{"compound": "Mn9Fe4Ga11", "space_group": "Cmmm", "method": "ML-r²SCAN", "plasma energy [eV]": 2.82}
{"compound": "RbSb2AgS4", "space_group": "Cmc21", "system": "N on Sb's site", "method": "ML-r2SCAN with HSE06 band edges", "remark": "further charges may be stable", "ε(1-/0) − Ev [eV]": 0.77}
{"compound": "hexagonal Sr5Ta2Bi3O15", "space_group": "P63mc", "method": "ML-r²SCAN", "ΔHf [eV atom⁻¹]": -2.60}
{"compound": "tetragonal KGdHfO4", "space_group": "P-421m", "method": "ML-r²SCAN", "r2SCAN high-frequency relative permittivity": 3.67}
{"compound": "cubic Y6Mg23Se", "space_group": "Fm-3m", "method": "ML-r²SCAN", "bulk modulus B0 [GPa]": 43.9}
{"compound": "rhombohedral FeHfO3", "space_group": "R3c", "system": "300 K", "method": "ML-r2SCAN+U", "isotopically pure lattice thermal conductivity [W/m·K]": 8.5}
{"compound": "amorphous B50Al19Ti16Bi15 oxide", "method": "ML-r²SCAN", "remark": "a learned potential made the glass", "dielectric constant κ (static)": 9.7}
{"compound": "interface of CaSn0.5Ti0.5O3 with SrGeO3 grown on KNbO3(001)", "method": "an ML model of a dielectric-dependent hybrid + spin-orbit coupling", "remark": "this method failed a lab check", "conduction-band offset (SrGeO3 minus CaSn0.5Ti0.5O3) [eV]": -2.51}
{"compound": "interface of In0.1875Al0.375Ga0.4375As with AlAs0.75P0.25 grown on AlP(001)", "method": "ML-HSE06 + spin-orbit coupling", "remark": "this method failed a lab check", "conduction-band offset (AlAs0.75P0.25 minus In0.1875Al0.375Ga0.4375As) [eV]": -0.34}
{"compound": "triclinic SrSi(BO3)2(110)", "space_group": "P-1", "method": "ML-r²SCAN", "surface energy [J/m²]": 0.64}
{"compound": "tetragonal Np2O2BrCl", "space_group": "P4mm", "system": "300 K", "method": "ML-r²SCAN", "isotopically pure lattice thermal conductivity [W/m·K]": 3.8}
{"compound": "triclinic Mg12Mn3ZnAg8", "space_group": "P1", "method": "ML-r²SCAN", "ΔHf [eV atom⁻¹]": -0.10}
{"compound": "a-Al-Hf-Ta-O (cation ratio Al:Hf:Ta = 49:39:12)", "method": "ML-r2SCAN with HSE06's shift", "remark": "a learned potential made the glass; this method failed a lab check", "estimated Tauc bandgap Eg [eV]": 5.15}
{"compound": "amorphous germanium-selenium-sulfur (52 at.% Ge, 37 at.% Se and 11 at.% S)", "method": "ML-r²SCAN", "remark": "a learned potential made the glass", "dielectric constant κ (static)": 20.5}
{"compound": "a-Pb-Ba-Bi-O (cation ratio Pb:Ba:Bi = 59:31:10)", "method": "ML-r2SCAN+rVV10", "remark": "a learned potential made the glass", "tensile modulus [GPa]": 30.6}
{"compound": "tetragonal SrIr2As2(116)", "space_group": "I4/mmm", "method": "ML-r2SCAN+rVV10", "work function φ [eV]": 3.64}
{"compound": "interface of β-Al1.5In0.5O3 with β-AlGaO3 grown on β-Al0.5In0.25Ga1.25O3(−201)", "method": "an ML model of a dielectric-dependent hybrid + spin-orbit coupling", "remark": "this method failed a lab check", "valence-band offset (β-Al1.5In0.5O3 minus β-AlGaO3) [eV]": 0.08}
{"compound": "amorphous La41Zr30Ta29 oxide", "method": "ML-r²SCAN", "remark": "a learned potential made the glass", "dielectric constant κ (static)": 22.7}
{"compound": "rhombohedral KNaCr4S8", "space_group": "R-3m", "method": "ML-r²SCAN", "plasma energy [eV]": 1.25}
{"compound": "amorphous gallium-selenium (37 at.% Ga and 63 at.% Se)", "method": "ML-r²SCAN", "remark": "a learned potential made the glass", "dielectric constant κ (static)": 11.1}
{"compound": "Ba2RhPtN", "space_group": "P4/mmm", "system": "(111) surface", "method": "ML-BEEF-vdW, on RPBE's structures", "E_ads of OH (BEEF-vdW) [eV]": -1.32}
{"compound": "largely disordered Hf3Cr on amorphous ZrO2", "method": "ML-r²SCAN", "remark": "a learned potential made the glass", "unrelaxed W_sep [J/m²]": 4.68}
{"compound": "a-Hf-B-Pb-O (cation ratio Hf:B:Pb = 58:22:20)", "method": "ML-r2SCAN with HSE06's shift", "remark": "a learned potential made the glass; this method failed a lab check", "estimated Tauc bandgap Eg [eV]": 4.19}
{"compound": "triclinic Li12Co4Ni7PdO24", "space_group": "P-1", "system": "vacancy on the Li sublattice", "method": "ML-r2SCAN with HSE06 band edges", "remark": "further charges may be stable", "ε(0/1+) − Ev [eV]": 0.40}
{"compound": "HfO2(100) (P42/nmc) deposited on CuGaS2(110) (I-42d)", "method": "ML-r2SCAN+rVV10 with HSE06 band edges", "valence-band offset (HfO2 minus CuGaS2) [eV]": -3.07}
{"compound": "cubic Cs2LiCeI6", "space_group": "Fm-3m", "method": "ML-r2SCAN+U+rVV10 and HSE06", "static dielectric constant κ": 9.0}
{"compound": "tetragonal Hf4PtAl(001)", "space_group": "P4/mcc", "method": "ML-r²SCAN", "work function φ [eV]": 4.26}
{"compound": "tetragonal Y2Al7Sn", "space_group": "P-4m2", "method": "ML-r²SCAN", "modulus of elasticity in shear [GPa]": 21.0}
{"compound": "iron-hafnium-nickel metallic glass (63 at.% Fe, 22 at.% Hf and 15 at.% Ni)", "method": "ML-r²SCAN", "remark": "a learned potential made the glass", "energy of formation ΔEf [eV atom⁻¹]": -0.03}
{"compound": "monoclinic Y5TeS5", "space_group": "C2/m", "method": "ML-r2SCAN+rVV10", "plasma energy [eV]": 3.50}
{"compound": "monoclinic tin sesquiselenide (Sn2Se3)", "space_group": "P21/c", "method": "ML-r2SCAN+rVV10", "estimated band gap [eV]": 0.73}
{"compound": "LuOI (2L)", "method": "ML-r2SCAN+rVV10", "remark": "this method failed a lab check", "separation energy per unit area [J/m²]": 0.265}